Estimated by a model fitted to DFT

surrogate HSE06 predicts that interstitial Co next to interstitial O in monoclinic HfO2 (P21/c) has an E$_{b}$ (E$_{F}$ at the CBM, energy cost of separating the pair) of 0.12 eV.